Rough figures, taken from calculations and perturbed at random

approximate HSE06 gives the first-neighbour pair formed by the Nb-on-Hf substitution and N at an interstitial site in baddeleyite-type HfO2 (remark: Nb_Hf–N_i can rearrange into a lower defect; N_i can rearrange into a lower defect) a stabilization energy of the pair in Nb_Hf(+1) + N_i(+2) → Nb_Hf–N_i(+3) of -0.27 eV.